Properties predicted by machine learning for possibly hypothetical materials (not first-principles results).

a Sc3Ni2(010) slab [P-1, #2] was studied in ML-DFT-r2SCAN, where its work function equals 3.23 eV.
A neutral oxygen vacancy defect (Vac(O)) in AuGaSiO5 [P21/c, #14] (in the oxygen-rich limit) was studied in ML-r2SCAN+rVV10, where its defect formation energy equals 2.86 eV.
Within ML-DFT-HSE06, a neutral oxygen vacancy defect (Vac(O)) in Mg31ZnO32 [P4/mmm, #123] (in the oxygen-rich limit) is found to have a defect formation energy of 6.26 eV.
Within ML-DFT-HSE06, NaZn(BH4)3 [R3] is found to have an electronic permittivity of 2.29.